Surrogate-model predictions

monoclinic zirconia, complex of substitutional Si on the Zr site and substitutional Be on the Zr site (Si_Zr–Be_Zr) by surrogate HSE06 (remark: shallow levels aren't counted) → (4-/3-) level relative to the valence band maximum 5.2 eV
4H-silicon carbide, complex of substitutional W on the Si site and substitutional B on the Si site (W_Si–B_Si) by ML-predicted HSE06 → pair binding energy ((B_Si–W_Si)⁻ from B_Si⁻ + W_Si⁰, energy cost of separating the pair) 0.16 eV
monoclinic HfO2 (space group P21/c), F on O's site next to La on Hf's site by surrogate HSE06 (remark: shallow levels aren't counted) → (+/2+) level relative to the valence band maximum 0.2 eV
tetragonal SrTiO3 (space group I4/mcm), C on O's site next to Mo on Sr's site by estimated HSE06 → pair binding energy ((C_O–Mo_Sr)⁺ from C_O⁰ + Mo_Sr⁺, energy cost of separating the pair) 1.32 eV